Estimated by a model fitted to DFT

With ML-predicted r2SCAN+rVV10, we obtain for I4/m Ti5Se4(110) on Fd-3m MgCu2(100) an ideal work of separation of 1.3 J m-2.
With ML-predicted r2SCAN+rVV10, we obtain for Fm-3m Pt(111) on P21/m TiS3(001) (remark: this method failed a lab check: work of separation) an ideal work of separation of 1.4 J m-2.
With ML-predicted r2SCAN+rVV10, we obtain for a P63/mmc Ru (0001)/I41/a BaMoO4 (101) junction (remark: this method failed a lab check: work of separation) an ideal work of separation of 0.8 J m-2.
Calculations on P42/mnm V8N(110) on P-4m2 AlGaAs2(100) [zincblende (110)] with ML-predicted r2SCAN+rVV10 (remark: this method failed a lab check: work of separation) yield an ideal work of separation of 2.7 J m-2.
Calculations on a Pnma TiSi (001)/P-3m1 HfS2 (0001) junction with ML-predicted r2SCAN+rVV10 (remark: this method failed a lab check: work of separation) yield an ideal work of separation of 0.9 J m-2.
Calculations on Fm-3m Co2FeSi(110) on Pnma ZrGe(110) with ML-predicted r2SCAN+rVV10 yield an ideal work of separation of 2.9 J m-2.
Calculations on a Pm-3m TaIr3 (100)/I-42m Cu2HgSiTe4 (001) junction with ML-predicted r2SCAN+rVV10 (remark: this method failed a lab check: work of separation) yield an ideal work of separation of 2.9 J m-2.
With ML-predicted r2SCAN+rVV10, we obtain for a Fm-3m ScN (100)/P63/mmc WS2 (0001) junction an ideal work of separation of 0.5 J m-2.
With ML-predicted r2SCAN+rVV10, we obtain for a Fd-3m MgCu2 (111)/P-3m1 MgBr2 (0001) junction (remark: this method failed a lab check: work of separation) an ideal work of separation of 0.3 J m-2.
Calculations on a Cmcm LaRh (010)/P-3m1 MgBr2 (0001) junction with ML-predicted r2SCAN+rVV10 (remark: this method failed a lab check: work of separation) yield an ideal work of separation of 0.3 J m-2.
Calculations on a Pm-3m TbZn (111)/Fm-3m SrO (100) junction with ML-predicted r2SCAN+rVV10 (remark: this method failed a lab check: work of separation) yield an ideal work of separation of 1.2 J m-2.
With ML-predicted r2SCAN+rVV10, we obtain for an I4/mmm In (110)/C2/m Pt3Si (11-1) junction an ideal work of separation of 2.5 J m-2.
With ML-predicted r2SCAN+rVV10, we obtain for the Al (001)/Sc-terminated ScB2 (11−21) interface (remark: this method has passed no lab check, and failed one on pairs that react) an ideal work of separation of 2.1 J m-2.
Calculations on a Fm-3m Ac (111)/Fm-3m Yb (111) junction with ML-predicted r2SCAN+rVV10 yield an ideal work of separation of 1.5 J m-2.
With ML-predicted r2SCAN+rVV10, we obtain for Ag(001) on PdSi(111) (MnP structure) (remark: this method has passed no lab check, and failed one on pairs that react) an ideal work of separation of 2.1 J m-2.
With ML-predicted r2SCAN+rVV10, we obtain for Fm-3m Pt(111) on C2/m HgCdO2(010) (remark: this method failed a lab check: work of separation) an ideal work of separation of 1.4 J m-2.